Estimated by a model fitted to DFT

Formula & Symmetry & Case & Method & Remark & Transition level above valence band (-2/-3) [eV] \\
\hline
orthorhombic HfO₂ & Pca2₁, orthorhombic & complex formed by a manganese interstitial and a vacancy on the hafnium sublattice & estimated HSE06 & shallow levels aren't counted & 4.05 \\